At the ML-r2SCAN+rVV10 level, a-Te-Ag-Zn (11 at.% Ag and 10 at.% Zn, balance Te) (remark: a learned potential made the glass) shows a Young's modulus of elasticity of 27 GPa.
At the ML-r2SCAN+rVV10 level, amorphous Bi71Pb29 oxide (remark: a learned potential made the glass) shows a Young's modulus of elasticity of 32 GPa.
At the ML-r2SCAN+rVV10 level, amorphous As42Sb5Te53 (remark: a learned potential made the glass) shows a Young's modulus of elasticity of 20 GPa.
According to ML-r2SCAN+rVV10, amorphous Si44Sr35Zr17Al4 oxide (remark: a learned potential made the glass) has a Young's modulus of elasticity of 71 GPa.
According to ML-r2SCAN+rVV10, a-S-Si-Se-Te (27 at.% Si, 13 at.% Se and 8 at.% Te, balance S) (remark: a learned potential made the glass) has a Young's modulus of elasticity of 12 GPa.
At the ML-r2SCAN+rVV10 level, a-Se-Te-Ge (34 at.% Te and 9 at.% Ge, balance Se) (remark: a learned potential made the glass) shows a Young's modulus of elasticity of 16 GPa.
According to ML-r2SCAN+rVV10, amorphous boron silicon calcium oxide (B0.55Si0.31Ca0.14O1.585) (remark: a learned potential made the glass) has a Young's modulus of elasticity of 47 GPa.
At the ML-r2SCAN level, amorphous W-In-Zr-Ti alloy (39 at.% In, 14 at.% Zr and 8 at.% Ti, balance W) (remark: a learned potential made the glass; the modulus is about 15% above a fully relaxed glass's) shows a Young's modulus of elasticity of 94 GPa.
At the ML-r2SCAN+rVV10 level, a-Si-Bi-O (cation ratio Si:Bi = 77:23) (remark: a learned potential made the glass) shows a Young's modulus of elasticity of 56 GPa.
At the ML-r2SCAN+rVV10 level, amorphous Sn40Zn31Zr29 oxide (remark: a learned potential made the glass) shows a Young's modulus of elasticity of 122 GPa.
At the ML-r2SCAN+rVV10 level, amorphous Si53Ca31Al16 oxide (remark: a learned potential made the glass) shows a Young's modulus of elasticity of 74 GPa.
At the ML-r2SCAN+rVV10 level, amorphous Mn at 2.375 g/cm³ (remark: a learned potential made the glass) shows a Young's modulus of elasticity of 129 GPa.
According to ML-r2SCAN+rVV10, a-Te-Ga-Se-Lu (40 at.% Ga, 12 at.% Se and 6 at.% Lu, balance Te) (remark: a learned potential made the glass) has a Young's modulus of elasticity of 36 GPa.
At the ML-r2SCAN+rVV10 level, amorphous Sn58Co22In20 oxide (remark: a learned potential made the glass) shows a Young's modulus of elasticity of 121 GPa.
According to ML-r2SCAN+rVV10, a-Ta-La-P-O (cation ratio Ta:La:P = 81:11:8) (remark: a learned potential made the glass) has a Young's modulus of elasticity of 83 GPa.
At the ML-r2SCAN level, amorphous Ni-W-Ta alloy (29 at.% W and 18 at.% Ta, balance Ni) (remark: a learned potential made the glass; the modulus is about 15% above a fully relaxed glass's) shows a Young's modulus of elasticity of 172 GPa.